{"compound": "Pm-3m ScPt3(111) on R-3m RbSmSe2(11-20)", "method": "ML-r2SCAN+rVV10", "shortest nearest-neighbour distance across the interface [Å]": 2.53}
{"compound": "KYS2", "space_group": "R-3m", "method": "ML-r2SCAN+rVV10", "vibrational contribution to the free energy at 200 K [meV/atom]": 13.3}